Task: estimate the ML-r2SCAN+rVV10 with HSE06 band edges result for F-43m BP(110) on I-42d CuAlS2(101).
Answer: valence offset (film less substrate) 0.56 eV

Q: What does ML-hybrid DFT (HSE06) give for Sr₁₂TeAs₆S₂ (P1)?
A: The estimated band gap is 1.73 eV.

Task: estimate the ML-hybrid DFT (HSE06) result for Ti₄LaBa₃O₁₂ (P6₃/mmc).
Answer: estimated band gap 0.00 eV

Task: estimate the ML-DFT (r2SCAN) result for the ZrSi₁₁N₁₆ (110) surface (Pm).
Answer: ionization energy 5.68 eV